# A fitted model's guesses (not simulated directly)

With ML-r2SCAN meta-GGA, we obtain for ZnCuSc in P-62m, hexagonal an estimated band gap Eg of 0.00 eV.